However they are worded, all statements below give machine-learned estimates of the named method's results, not calculations or measurements. Some random noise has been added.

Using ML-r2SCAN, we find that the work of separation after relaxation for the Pd(001)-on-fluorite-type PbF2(111) interface carrying 13.3 atoms/nm² of Cl (remark: not checked against measurements) is about 0.1 J/m².
This section concerns Ta(110) on corundum-type Al2O3(11-20) with N at 9.8 atoms per nm² between them (remark: this method failed a lab check: a work of adhesion's change between two substrates), whose relaxed work of separation (impurity left on the energetically preferred surface) in ML-r2SCAN+rVV10 is 2.5 J/m².
Going by ML-r2SCAN, the interfacial work of separation (both surfaces relaxed, impurity retained by the one that binds it more strongly) for a layer of Ir(001) on a substrate of ZrSiO4(100) (zircon structure) with C impurities at 4.2e14 cm⁻² sandwiched between them (remark: not checked against measurements) should be 0.4 J/m².
At the ML-r2SCAN level, the relaxed adhesion energy (work per area to split the interface, minimized over which surface keeps the impurity) for Cr(110) bonded to TaN-ended TaN(11-21) (ε-TaN structure) with a sheet density of 2.9e14 F atoms per cm² in between (remark: not checked against measurements) is about 2.6 J/m2.
The predicted work of separation (relaxed, with the impurity staying on whichever surface gives the lower energy) for an overlayer of TiN(001) on B-ended MgB2(0001) (aluminium diboride structure) with a sheet density of 4.1e14 H atoms per cm² at the buried interface (remark: not checked against measurements), using ML-r2SCAN, is 1.3 J/m².
Modelling an interface holding 9.5 atoms/nm² of C between Pd(111) and VB(111) (CrB structure) (remark: this method has passed no lab check, and failed one on pairs that react) with ML-r2SCAN+rVV10, one finds that the impurity-modified work of separation is 2.7 J/m².
Result for Cd(0001) in contact with HfC(001) (rock salt structure) across an interface containing N impurities at 9.3e14 cm⁻² (remark: this method has passed no lab check, and failed one on pairs that react), ML-r2SCAN+rVV10 level, relaxed separation energy per unit area: 0.94 J/m2.
The relaxed separation energy per unit area for a layer of Ru(0001) on a substrate of Si-ended X1 oxyorthosilicate-type La2SiO5(010) with 1.6 atoms/nm² of O sandwiched between them (remark: this method failed a lab check: a work of adhesion's change between two substrates), according to ML-r2SCAN+rVV10, is about 1.3 J/m².
